Neural-network predictions for possibly hypothetical materials (not simulated directly):

## Ca2Zn3Pt [P4/mnc]
ML-DFT-r2SCAN results
σ_abs/V for a small spherical nanoparticle in water at λ = 700–1350 nm: 5.34 μm²/μm³

## CoCuAs2 [Pmc21]
ML-DFT-r2SCAN results
σ_abs/V for a small spherical nanoparticle in water at λ = 700–1350 nm: 4.70 μm²/μm³